Ag2Nb3 [#127]; ML-DFT-r2SCAN; plasma frequency: 4.29 eV